Machine-learning estimates, not calculations

Q: What does surrogate r2SCAN+rVV10 give for P4/mmm NbRu(111) deposited on P6$_3$/mmc Dy(10$\bar{1}$0)?
A: The work of separation is 3.79 J/m².